Estimates only: a machine-learned model predicted what each named method would give, and no value below is a calculation or measurement. Some random noise has been added.

Next is interstitial Cl at an interface site in the Ru/Si(110) stack (remark: an idealized interface), where ML-predicted DFT-r2SCAN puts the bulk-to-interface segregation energy at -1.95 eV.
ML-predicted DFT-r2SCAN bulk-to-interface segregation energy for the P-on-Si substitution at the buried interface of amorphous Zr<sub>0.7</sub>La<sub>0.3</sub>O<sub>1.85</sub>-covered Si(100) (remark: an idealized interface; a learned potential made the glass): about -0.81 eV.
ML-predicted DFT-r2SCAN | a single B interstitial sitting between the amorphous Al<sub>0.6</sub>Hf<sub>0.4</sub>O<sub>1.7</sub> film and the SiGe(100) surface (remark: an idealized interface; a learned potential made the glass) | segregation energy (best interface site versus semiconductor bulk, negative values favour pile-up) | -2.1 eV
ML-predicted DFT-r2SCAN puts the dopant segregation energy for the Be-on-Si substitution placed at the K-on-SiGe(110) interface (remark: an idealized interface) at about -0.8 eV.
Next is substitutional Sb at the Mo/Ge(110) interface (remark: an idealized interface), where ML-predicted DFT-r2SCAN puts the interfacial segregation energy (energy at the preferred interface site, taking the semiconductor interior as zero) at about -1.7 eV.
With ML-predicted DFT-r2SCAN, the segregation energy (best interface site versus semiconductor bulk, negative values favour pile-up) for the P_Ge substitutional defect where CoSi<sub>2</sub> meets Ge(111) (remark: an idealized interface) is -1.1 eV.
This section concerns the Hf<sub>5</sub>Ge<sub>3</sub>/Si(110) heterointerface hosting an interstitial Li atom (remark: an idealized interface), whose interface segregation energy (lowest-energy interface site minus semiconductor bulk site) in ML-predicted DFT-r2SCAN is -0.8 eV.
The ML-predicted DFT-r2SCAN value of the interface segregation energy (lowest-energy interface site minus semiconductor bulk site) for the amorphous Al<sub>2</sub>Si<sub>2</sub>O<sub>7</sub>/Ge(100) interface with the O interstitial (remark: an idealized interface; a learned potential made the glass) is about -0.3 eV.
Note that the ML-predicted DFT-r2SCAN segregation energy per atom (most stable interface position minus a position inside the semiconductor) for one C atom in place of a host Si atom at the buried interface of YSn<sub>3</sub>-covered SiGe(100) (remark: an idealized interface) is -0.68 eV.
For the amorphous HfO<sub>2</sub>/Si<sub>3</sub>Ge(001) heterointerface hosting Sb on the Si sublattice (remark: an idealized interface; a learned potential made the glass), the bulk-to-interface segregation energy at the ML-predicted DFT-r2SCAN level of theory is about -0.1 eV.
The ML-predicted DFT-r2SCAN energy of segregation (dopant at the optimal interface site minus dopant in the semiconductor) for the Mo_i defect at the interface of Cu<sub>3</sub>Se<sub>2</sub> on Si(100) (remark: an idealized interface) is about -1.3 eV.
In the ML-predicted DFT-r2SCAN description of one H atom in an interstitial position placed at the HfSn-on-Ge(100) interface (remark: an idealized interface), the segregation energy per dopant atom is -1.81 eV.
Applied to a single Na interstitial sitting between the Ga (α-gallium) film and the Si(100) surface (remark: an idealized interface), ML-predicted DFT-r2SCAN gives the interface segregation energy (lowest-energy interface site minus semiconductor bulk site) as -2.0 eV.
The ML-predicted DFT-r2SCAN value of the interface segregation energy (lowest-energy interface site minus semiconductor bulk site) for the N_i defect at the junction of Sb (arsenic type) and Si(110) (remark: an idealized interface) is -0.1 eV.
